# Neural-network predictions for real and hypothetical materials (not first-principles results)

At the ML model of a dielectric-dependent hybrid+SOC level, KTa0.5Sb0.5O3/AgNb0.25Sb0.75O3 on La0.5Y0.5Al0.25Lu0.75O3(001) (remark: this method failed a lab check) shows an electron barrier from the first layer into the second of -1.93 eV.
At the ML model of a dielectric-dependent hybrid+SOC level, the interface of KTaO3 with BaxCa1−xTiO3 (x = 0.5), pseudomorphic on Ba0.5Pb0.5ZrO3(001) (remark: this method failed a lab check) shows an electron barrier from the first layer into the second of -0.24 eV.
According to an ML model of a dielectric-dependent hybrid+SOC, LaLuO3/BiInO3 on La0.5Bi0.5InO3(001) (remark: this method failed a lab check) has an electron barrier from the first layer into the second of -2.84 eV.
According to an ML model of a dielectric-dependent hybrid+SOC, the interface of BaxPb1−xTiO3 (x = 0.5) with PbZrO3, pseudomorphic on PbTiO3(001) (remark: this method failed a lab check) has an electron barrier from the first layer into the second of 0.77 eV.
At the ML model of a dielectric-dependent hybrid+SOC level, the interface of PbSnxTi1−xO3 (x = 0.75) with NaSbO3, pseudomorphic on PrScO3(001) (remark: this method failed a lab check) shows an electron barrier from the first layer into the second of -1.78 eV.
According to an ML model of a dielectric-dependent hybrid+SOC, the interface of PbTiO3 with AgNbxSb1−xO3 (x = 0.25), pseudomorphic on KTaO3(001) (remark: this method failed a lab check) has an electron barrier from the first layer into the second of -1.03 eV.
According to an ML model of a dielectric-dependent hybrid+SOC, the interface of KxNa1−xTaO3 (x = 0.5) with SrTiO3, pseudomorphic on SrZrO3(001) (remark: this method failed a lab check) has an electron barrier from the first layer into the second of -0.15 eV.
According to an ML model of a dielectric-dependent hybrid+SOC, the interface of PbTiO3 with AgNbO3, pseudomorphic on NaNbO3(001) (remark: this method failed a lab check) has an electron barrier from the first layer into the second of -0.52 eV.